Estimated by a model fitted to DFT

surrogate r²SCAN+rVV10 gives Pt(001) on SrO(110) (rock salt structure) (remark: this method failed a lab check: a work of adhesion's change between two substrates) a work of separation of 1.71 J/m². surrogate r²SCAN+rVV10 predicts that HfTe₂(0001) on top of V₃Sn(100) has a work of separation of 1.28 J/m². surrogate r²SCAN+rVV10 gives Co₂Al₉(101) on top of AcH₂(111) a work of separation of 1.67 J/m². surrogate r²SCAN+rVV10 predicts that Fm-3m Ir(111) on Pm-3m HfIr3(111) has a work of separation of 6.07 J/m². surrogate r²SCAN+rVV10 gives Ba₂ZnBi₂(110) on top of CaIn₂P₂(0001) a work of separation of 1.02 J/m². surrogate r²SCAN+rVV10 gives P3221 SiO2(10-10) on P-3m1 HfS2(0001) a work of separation of 0.8 J/m². surrogate r²SCAN+rVV10 gives OsSi(110) on top of NaCl(110) a work of separation of 0.51 J/m². surrogate r²SCAN+rVV10 predicts that Pm-3m Ni3Si(110) on R-3 Ba2BiSbO6(11-20) (remark: this method failed a lab check: work of separation) has a work of separation of 2.07 J/m². surrogate r²SCAN+rVV10 predicts that TiN(100) on top of Hf₂Ge(101) has a work of separation of 1.77 J/m². surrogate r²SCAN+rVV10 predicts that InSb(110) on top of RbNdO₂(101̄4) has a work of separation of 0.48 J/m². surrogate r²SCAN+rVV10 gives Ta₂C(011̄1) on top of LiI(100) (remark: this method failed a lab check: work of separation) a work of separation of 0.62 J/m². surrogate r²SCAN+rVV10 predicts that CuAu(101) on Nb2O5(100) (B-type pentoxide structure) (remark: this method failed a lab check: a work of adhesion's change between two substrates) has a work of separation of 0.89 J/m². surrogate r²SCAN+rVV10 gives LuS(100) on top of hexagonal La(0001) a work of separation of 1.59 J/m². surrogate r²SCAN+rVV10 predicts that WC(112̄0) on top of monoclinic MoO₂(101̄) has a work of separation of 4.65 J/m². surrogate r²SCAN+rVV10 predicts that Fm-3m HoS(100) on P63/mmc VP(10-10) has a work of separation of 1.41 J/m². surrogate r²SCAN+rVV10 gives YMg(100) on top of Na(100) a work of separation of 0.85 J/m². surrogate r²SCAN+rVV10 predicts that CaAgP(101̄0) on top of Rb₂PtCl₆(111) has a work of separation of 0.96 J/m². surrogate r²SCAN+rVV10 gives NiSb₂(010) on top of ZrTe₂(0001) a work of separation of 0.37 J/m². surrogate r²SCAN+rVV10 gives Ti₂GaC(0001) on top of Cu₃TaSe₄(110) (remark: this method failed a lab check: work of separation) a work of separation of 2.5 J/m². surrogate r²SCAN+rVV10 predicts that GaAs(110) on top of K₂SnCl₆(110) has a work of separation of 0.29 J/m². surrogate r²SCAN+rVV10 predicts that P4/nmm BiOI(001) on Pbca PdSe2(001) has a work of separation of 0.32 J/m². surrogate r²SCAN+rVV10 predicts that MgF₂(110) on top of TbNiSb(100) has a work of separation of 0.95 J/m². surrogate r²SCAN+rVV10 predicts that HoMg(100) on top of cubic C(100) (remark: this method failed a lab check: work of separation) has a work of separation of 4.93 J/m². surrogate r²SCAN+rVV10 predicts that Fd-3m Ti2C(111) on I4/mmm Ca4P2O(001) (remark: this method failed a lab check: work of separation) has a work of separation of 1.47 J/m².